Machine-learning estimates, not calculations

{"compound": "digallium pentatelluride (100) on top of silver copper sulfide (100)", "method": "ML-predicted r2SCAN+rVV10", "work of separation [J/m²]": 0.5}
{"compound": "antimony(0001) on top of bismuth(0001)", "method": "ML-predicted r2SCAN+rVV10", "work of separation [J/m²]": 0.5}
{"compound": "fcc cobalt(111) on top of iron rhodium (110)", "method": "ML-predicted r2SCAN+rVV10", "work of separation [J/m²]": 4.8}
{"compound": "Cc Ga2Se3(010) on I-42d CuAlSe2(110)", "method": "ML-predicted r2SCAN+rVV10", "work of separation [J/m²]": 1.2}
{"compound": "copper zinc silicon sulfide (010) on top of bismuth selenide (0001)", "method": "ML-predicted r2SCAN+rVV10", "work of separation [J/m²]": 0.3}
{"compound": "ruthenium dioxide (110) on top of BaCu2O2(001)", "method": "ML-predicted r2SCAN+rVV10", "remark": "this method failed a lab check: work of separation", "work of separation [J/m²]": 1.4}
{"compound": "molybdenum diboride (10-11) on top of titanium nitride (100)", "method": "ML-predicted r2SCAN+rVV10", "work of separation [J/m²]": 2.6}
{"compound": "Na(110) on Ti-ended Ti5Si3(0001) (Mn5Si3 structure)", "method": "ML-predicted r2SCAN+rVV10", "remark": "this method has passed no lab check, and failed one on pairs that react", "work of separation [J/m²]": 1.1}
{"compound": "P42/mnm IrO2(100) on Pmmn Cu3Al(100)", "method": "ML-predicted r2SCAN+rVV10", "work of separation [J/m²]": 3.3}
{"compound": "molybdenum(100) on top of manganese telluride (0001)", "method": "ML-predicted r2SCAN+rVV10", "remark": "this method failed a lab check: work of separation", "work of separation [J/m²]": 2.1}
{"compound": "molybdenum disilicide (001) on top of thallium(0001)", "method": "ML-predicted r2SCAN+rVV10", "work of separation [J/m²]": 1.4}
{"compound": "tantalum arsenide (001) on top of tetrapalladium sulfide (001)", "method": "ML-predicted r2SCAN+rVV10", "work of separation [J/m²]": 4.4}
{"compound": "Sc5Ge3(10-10) on top of iron platinum (001)", "method": "ML-predicted r2SCAN+rVV10", "work of separation [J/m²]": 3.9}
{"compound": "platinum(001) on a tin monoxide (001) substrate", "method": "ML-predicted r2SCAN+rVV10", "remark": "this method failed a lab check: a work of adhesion's change between two substrates", "work of separation [J/m²]": 2.6}
{"compound": "yttrium iodide (0001) on top of BaMg2P2(0001)", "method": "ML-predicted r2SCAN+rVV10", "work of separation [J/m²]": 0.3}
{"compound": "TiAlN2(001) [rock salt (100)] on top of cadmium cyanamide (01-12)", "method": "ML-predicted r2SCAN+rVV10", "remark": "this method failed a lab check: work of separation", "work of separation [J/m²]": 1.4}